Estimates for ideal, clean interfaces

ML-estimated r2SCAN+rVV10 gives Be2C(111) covered by NdZn(100) (remark: this method failed a lab check: work of separation) a work of separation of 1.44 J m⁻².
ML-estimated r2SCAN+rVV10 predicts that Cmcm ScGe2(021) on Fm-3m Au(111) has a work of separation of 2.14 J m⁻².
ML-estimated r2SCAN+rVV10 gives SrCu2O2(100) covered by Mo5Si3(101) (remark: this method failed a lab check: work of separation) a work of separation of 2.07 J m⁻².
ML-estimated r2SCAN+rVV10 predicts that YOF(0001) covered by Au(110) (remark: this method failed a lab check: work of separation) has a work of separation of 0.47 J m⁻².